Estimates for ideal, clean interfaces

ML-estimated r2SCAN+rVV10 gives CuAlO₂(101̄0) (P6₃/mmc) covered by TiSi₂(111) (Fddd) (remark: this method failed a lab check: work of separation) a W_sep of 1.2 J m⁻².
ML-estimated r2SCAN+rVV10 predicts that Zr₃Te(101) (I4̄) covered by Ta₂C(011̄1) (P3̄m1) has a W_sep of 3.2 J m⁻².